At the ML-r2SCAN level, Y5Pd2Ga (space group I4/mcm) shows a plasma frequency ωp of 2.10 eV. At the ML-r2SCAN level, Ca1 Ge6 Rh6 (space group P6/mmm) shows a plasma frequency ωp of 3.92 eV. According to ML-r2SCAN, Cu1 In1 Mg1 Ni1 (space group F-43m) has a plasma frequency ωp of 7.49 eV. According to ML-r2SCAN, C1 Ru1 (space group Fd-3m) has a r2SCAN plasma frequency of 7.00 eV. At the ML-r2SCAN level, P5Au2Bi2 (space group C2/m) shows a plasma frequency ωp of 3.07 eV. At the ML-r2SCAN level, Ba2 Ir4 S1 Sc2 (space group I4/mmm) shows a plasma frequency ωp of 3.34 eV. According to ML-r2SCAN, As2 Mn1 Zr1 (space group P4/mmm) has a plasma frequency ωp of 4.62 eV. At the ML-r2SCAN level, Au11 In2 Zn6 Zr2 (space group P-6m2) shows a plasma frequency ωp of 4.19 eV. At the ML-r2SCAN level, C1 Ga1 Ta3 (space group Cmcm) shows a plasma frequency ωp of 3.48 eV. According to ML-r2SCAN, Ca1 La1 Ni1 Pd1 Pt4 (space group C2) has a plasma frequency ωp of 2.89 eV. At the ML-r2SCAN level, Ce8 Co1 Ga3 (space group P6₃mc) shows a plasma frequency ωp of 0.97 eV. At the ML-r2SCAN+rVV10 level, SnGe3Te2Se6 (space group P-6m2) shows a plasma frequency ωp of 1.31 eV. According to ML-r2SCAN, In1 Ir4 Sn1 Zn2 (space group P4/mmm) has a plasma frequency ωp of 5.43 eV. According to ML-r2SCAN, La2 Rh2 Tl3 (space group C2/m) has a plasma frequency ωp of 3.26 eV. At the ML-r2SCAN level, Co1 Pd1 Sc1 Sn1 (space group P4/nmm) shows a plasma frequency ωp of 3.50 eV. At the ML-r2SCAN level, Al1 Ir2 Sr2 (space group C2/c) shows a plasma frequency ωp of 2.65 eV. According to ML-r2SCAN+rVV10, Sr1 Te3 Y4 (space group Cmmm) has a plasma frequency ωp of 2.56 eV. According to ML-r2SCAN, Pd2FeCuN (space group P4/mmm) has a plasma frequency ωp of 2.77 eV. At the ML-r2SCAN+rVV10 level, Ba3 Sr2 Zn4 Zr3 (space group P4mm) shows a plasma frequency ωp of 2.28 eV. According to ML-r2SCAN, Co1 Mo1 Ni2 (space group I-4m2) has a plasma frequency ωp of 4.09 eV. At the ML-r2SCAN level, Au4 Pt3 Rh1 (space group P4/mmm) shows a plasma frequency ωp of 5.55 eV. According to ML-r2SCAN, Y5Fe2SnSb2Rh8 (space group P1) has a plasma frequency ωp of 2.02 eV. At the ML-r2SCAN level, Al1 Ga2 Ti3 (space group P4/mmm) shows a plasma frequency ωp of 4.37 eV. At the ML-r2SCAN level, C2 Si1 Ti4 Zn1 (space group P-6m2) shows a plasma frequency ωp of 3.70 eV.